Machine-learning estimates, not calculations

{"compound": "HfZrO4", "space_group": "Pc", "system": "Co_i defect adjacent to the C_i defect, an ordered alloy", "method": "ML-HSE06", "binding energy when E_F lies at the conduction band's bottom [eV]": 0.66}
{"compound": "diamond cubic Si", "space_group": "Fd-3m", "system": "interstitial vanadium (V, which isn't a vacancy) next to interstitial vanadium (V, which isn't a vacancy)", "method": "surrogate HSE", "E_b for (vanadium_i-vanadium_i)^0 formed from vanadium_i^0 + vanadium_i^0 (positive = bound) [eV]": 1.5}
{"compound": "c-BN", "system": "Mn atom occupying a B site paired with interstitial H", "method": "ML-estimated HSE06", "complex binding energy with E_F at the valence band's top [eV]": -0.59}
{"compound": "α-Al2O3", "system": "V_Al defect in the first coordination shell of a vacancy left by a missing Al atom", "method": "estimated HSE06", "energy lowering upon pairing, v_Al(-1) + v_Al(0) → v_Al–v_Al(-1) [eV]": 1.37}
{"compound": "zinc-blende GaAs", "space_group": "F-43m", "system": "complex of O at an As site and Se on the As site", "method": "ML-predicted HSE06", "pair binding energy for a Fermi level at the conduction band's bottom [eV]": 0.71}
{"compound": "β-Ga2O3", "system": "Hf occupying one Ga site and Sb occupying one Ga site on neighbouring sites", "method": "ML-estimated HSE06", "binding energy, neutral complex from neutral partners [eV]": 0.16}
{"compound": "2H-AlN", "system": "nearest-neighbour pair of one Zn atom in place of a host Al atom and Cd occupying one Al site", "method": "estimated HSE06", "binding energy (positive if they attract) (Cd_Al(0) + Zn_Al(-1) → Cd_Al–Zn_Al(-1)) [eV]": 0.27}
{"compound": "3C-SiC", "system": "Cl on the C site paired with interstitial Co", "method": "ML-predicted HSE06", "binding energy (positive if they attract) (between neutral defects) [eV]": 0.27}
{"compound": "β-Si3N4", "system": "complex of Ge in place of one Si atom and interstitial C", "method": "ML-HSE06", "binding energy (attraction positive) for Ge_Si(-2) + C_i(-2) → Ge_Si–C_i(-4) [eV]": -1.26}
{"compound": "monoclinic ZrO2", "system": "W on Zr's site next to interstitial C", "method": "surrogate HSE06", "complex binding energy, W_Zr(0) + C_i(0) → W_Zr–C_i(0) [eV]": 1.7}
{"compound": "zinc-blende GaP", "system": "Cu interstitial with interstitial K as its nearest neighbour", "method": "surrogate HSE06", "energy released by the reaction Cu_i(+1) + K_i(+1) → Cu_i–K_i(+2) [eV]": -0.15}
{"compound": "alpha-quartz GeO2", "space_group": "P3121", "system": "Zn_Ge-Ni_i pair", "method": "ML-estimated HSE06", "Fermi-level-dependent binding energy at the host's own trapped hole's level [eV]": 0.77}
{"compound": "wurtzite zinc(II) oxide", "system": "vanadium interstitial next to a substitutional C impurity at the O site", "method": "surrogate HSE06", "E_b for C_{O}^{0} + vanadium_{i}^{2+} -> (C_{O}–vanadium_{i})^{2+} (isolated defects minus complex) [eV]": 2.04}
{"compound": "zinc-blende GaSb", "space_group": "F-43m", "system": "La substituting for Ga with interstitial K as its nearest neighbour", "method": "ML-predicted HSE06", "binding energy with pair and constituents neutral [eV]": 0.12}
{"compound": "α-quartz SiO2", "system": "first-neighbour pair formed by one N atom in an interstitial position and the Cu_i defect", "method": "ML-predicted HSE06", "binding energy (positive if they attract) (Cu_i(+2) + N_i(+1) → Cu_i–N_i(+3)) [eV]": -1.8}
{"compound": "zinc-blende BAs", "system": "single Be atom replacing B in the first coordination shell of Cu occupying one B site", "method": "estimated HSE06", "binding energy for all-neutral constituents [eV]": 0.6}
{"compound": "anatase TiO2", "system": "complex of a Cu_i interstitial and a Ni atom at an interstitial site", "method": "ML-predicted HSE06", "binding energy (positive if they attract) (Cu_i(+1) + Ni_i(+1) → Cu_i–Ni_i(+2)) [eV]": 0.05}
{"compound": "C-type Sc2O3", "system": "Zr substituting for Sc next to C at an interstitial site", "method": "estimated HSE06", "pair binding energy at total charge -3 [eV]": 0.51}
{"compound": "ceria (CeO2)", "space_group": "Fm-3m", "system": "first-neighbour pair formed by C at a site normally held by O and Y occupying one Ce site", "method": "ML-estimated HSE06", "pair binding energy at total charge +3 [eV]": 1.14}
{"compound": "crystalline InGaZnO4, with Ga and Zn ordered in rows", "system": "P on the In site next to Re in place of one Ga atom", "method": "surrogate HSE06", "fixed-charge binding energy (q = +5) [eV]": -1.12}
{"compound": "wurtzite GaN", "space_group": "P63mc", "system": "C on N's site next to Lu on Ga's site", "method": "surrogate HSE06", "binding energy (positive if they attract) (C_N(0) + Lu_Ga(0) → C_N–Lu_Ga(0)) [eV]": 0.16}
{"compound": "2H-WSe2", "system": "P on the Se site beside a Na_W substitution", "method": "estimated HSE06", "energy gain upon Na_W(-1) + P_Se(-1) → Na_W–P_Se(-2) [eV]": 0.16}
{"compound": "diamond (C)", "system": "Sr on the C site next to interstitial C", "method": "ML-estimated HSE06", "energy gain upon Sr_C(+1) + C_i(+1) → Sr_C–C_i(+2) [eV]": 5.43}
{"compound": "hexagonal La2O3", "system": "single Cr interstitial paired with one Si atom in place of a host La atom at nearest-neighbour distance", "method": "surrogate HSE06", "binding energy evaluated at the conduction band's bottom [eV]": 0.76}